ML estimates for possibly hypothetical materials (not first-principles results)

Crystal, Theory, Remark, Result
interface of aluminum arsenide with Al0.5625Ga0.4375As0.5625P0.4375 on GaAs(001), ML-HSE06 with spin–orbit coupling, this method failed a lab check, valence-band offset (AlAs minus Al0.5625Ga0.4375As0.5625P0.4375) -0.11 eV
interface of InxGa1−xAs (x = 0.875) with InP1−xSbx (x = 0.125) on In0.75Ga0.25Sb(001), ML-HSE06 with spin–orbit coupling, this method failed a lab check, conduction-band offset (InP0.875Sb0.125 minus In0.875Ga0.125As) 0.39 eV